Task: estimate the ML-r2SCAN result for YB₂Ir₂ (I4/mcm, tetragonal).
Answer: real part of the relative permittivity at 633 nm 6.7

Task: estimate the ML-r2SCAN shifted to the HSE06 gap result for CsZrS2F (P21/m).
Answer: birefringence at 589 nm 0.60

Task: estimate the ML-r2SCAN result for Y₃TiIn₈Rh (R3m, rhombohedral).
Answer: elastic stiffness C44 36.2 GPa

Q: What does ML-r2SCAN+rVV10 give for CsAuPuSe₃ (Cmcm, orthorhombic)?
A: The maximum local magnetic moment is 4.4 μ_B.